Q: What does ML-r2SCAN + spin-orbit coupling give for Na₁₀Ta₈Tl₂ReO₂₉ in R3, no. 146?
A: The conduction spin splitting coefficient α is 0.1856 eV Å.

Task: estimate the ML-r2SCAN + spin-orbit coupling result for Sb₃O₄Cl in P2/c, no. 13.
Answer: conduction spin splitting coefficient α 0.0000 eV Å

Q: What does ML-r2SCAN + spin-orbit coupling give for K₅OBr₂Cl in Immm, no. 71?
A: The conduction spin splitting coefficient α is 0.0000 eV Å.

Q: What does ML-r2SCAN + spin-orbit coupling give for RaZn(SO₄)₂ in P3̄, no. 147?
A: The conduction spin splitting coefficient α is 0.0000 eV Å.

Q: What does ML-r2SCAN + spin-orbit coupling give for P₃₆H₁₆N₄O₂ in P1̄, no. 2?
A: The conduction spin splitting coefficient α is 0.0000 eV Å.

Task: estimate the ML-r2SCAN + spin-orbit coupling result for BaGa(BO3)F2 in P63/m.
Answer: conduction spin splitting coefficient α 0.0000 eV Å

Q: What does ML-r2SCAN + spin-orbit coupling give for CaScAlGe₂S₈ in P1̄, no. 2?
A: The conduction spin splitting coefficient α is 0.0000 eV Å.

Task: estimate the ML-r2SCAN + spin-orbit coupling result for Ge₈MoH₈SeO₇ in P1̄, no. 2.
Answer: conduction spin splitting coefficient α 0.0000 eV Å

Q: What does ML-r2SCAN + spin-orbit coupling give for CaSnTe₂ in P4/mmm, no. 123?
A: The conduction spin splitting coefficient α is 0.0000 eV Å.

Q: What does ML-r2SCAN + spin-orbit coupling give for C₉H₁₄W₂O₂Se in P1̄, no. 2?
A: The conduction spin splitting coefficient α is 0.0000 eV Å.

Q: What does ML-r2SCAN + spin-orbit coupling give for BaMgTe₂ in R3̄m, no. 166?
A: The conduction spin splitting coefficient α is 0.0000 eV Å.

Q: What does ML-r2SCAN + spin-orbit coupling give for Ca2ScSbN4 in P2/c?
A: The conduction spin splitting coefficient α is 0.0000 eV Å.